Surrogate-model predictions

Compound  Method  Remark  Ideal work of separation [J/m^2]
Pb(111) on InTaO4(010) (wolframite structure)  ML-r²SCAN+rVV10  this method failed a lab check: a work of adhesion's change between two substrates  0.67
AlInAs2(001) [P-4m2] [zincblende (100)] with a ThRh3(110) [Pm-3m] overlayer  ML-r²SCAN+rVV10  this method failed a lab check: work of separation  2.74
BN(0001) [P63/mmc] with a Ti3O(0001) [P-31c] overlayer  ML-r²SCAN+rVV10  this method failed a lab check: work of separation  0.5
Im-3m Nb(110) on P21/c MoO2(10-1)  ML-r²SCAN+rVV10  -  3.55
FeSe2(010) [Pnnm] with an AlPO4(10-10) [P3121] overlayer  ML-r²SCAN+rVV10  -  0.68
MgSe2(110) [Pa-3] with a ThN(100) [Fm-3m] overlayer  ML-r²SCAN+rVV10  this method failed a lab check: work of separation  2.44
BaTiO3(010) [Amm2] with a Re(10-10) [P63/mmc] overlayer  ML-r²SCAN+rVV10  this method failed a lab check: work of separation  1.52
LaSb(100) [Fm-3m] with a Hf(0001) [P63/mmc] overlayer  ML-r²SCAN+rVV10  -  1.99
Ba3SnO(111) [Pm-3m] with a Ga(001) [Cmce] overlayer  ML-r²SCAN+rVV10  -  1.72
ZrTe(10-11) [P-6m2] with a VB(010) [Cmcm] overlayer  ML-r²SCAN+rVV10  -  3.28
FeAs2(010) [Pnnm] with a LiC(112) [Immm] overlayer  ML-r²SCAN+rVV10  -  0.64
CaMoO4(001) [I41/a] with a Cu3VS4(100) [P-43m] overlayer  ML-r²SCAN+rVV10  -  0.79
VTc(110) [Pm-3m] with a Co2MnSn(100) [Fm-3m] overlayer  ML-r²SCAN+rVV10  -  4.82
Y2C(0001) [R-3m] with an In(001) [I4/mmm] overlayer  ML-r²SCAN+rVV10  -  2.19
CuGaS2(110) [I-42d] with a Mo(110) [Im-3m] overlayer  ML-r²SCAN+rVV10  this method failed a lab check: work of separation  2.47
HoRh(111) [Pm-3m] with a PtGe2(110) [Pnnm] overlayer  ML-r²SCAN+rVV10  -  3.14
ZrTe(10-10) [P-6m2] with a NiS(11-20) [R3m] overlayer  ML-r²SCAN+rVV10  -  0.43
Tm2O2S(0001) [P-3m1] with a Ni2B(101) [I4/mcm] overlayer  ML-r²SCAN+rVV10  this method failed a lab check: work of separation  1.78
P-6m2 TaN(11-20) on Pmmn Cu3Al(001)  ML-r²SCAN+rVV10  -  3.29
Y2Si2O7(010) [C2/m] with a Cu(110) [Fm-3m] overlayer  ML-r²SCAN+rVV10  this method failed a lab check: work of separation  1.06
SrS(100) [Fm-3m] with a TiS2(0001) [P-3m1] overlayer  ML-r²SCAN+rVV10  -  0.44
interface between Sc(0001) and B-terminated TaB2(0001)  ML-r²SCAN+rVV10  this method has passed no lab check, and failed one on pairs that react  5.28
interface between CuZn(110) and Al-terminated Nb2AlC(0001)  ML-r²SCAN+rVV10  this method has passed no lab check, and failed one on pairs that react  2.92
Im-3m Nb(110) on Pbcn W2C(111)  ML-r²SCAN+rVV10  -  4.7